Formula & Symmetry & Theory & States at the Fermi level [per eV per atom] \\
\hline
Ru6La2SrSi6 & I4/mmm, no. 139 & ML-DFT-r2SCAN & 0.40 \\
Ga3NiSr & I4mm, no. 107 & ML-DFT-r2SCAN & 0.44 \\
Cr2NbGe & P1, no. 1 & ML-DFT-r2SCAN & 0.40 \\
Au15PdGaIn2Se & Pm, no. 6 & ML-DFT-r2SCAN & 0.30 \\
SmV2IrRu3 & C2/m & ML-DFT-r2SCAN & 0.64 \\
GaCo2Nd2 & Immm, no. 71 & ML-DFT-r2SCAN & 0.66 \\
Rh2InGe2 & I4/mmm & ML-DFT-r2SCAN & 0.39 \\
Y8GeAg2 & C2/m & ML-DFT-r2SCAN & 0.7 \\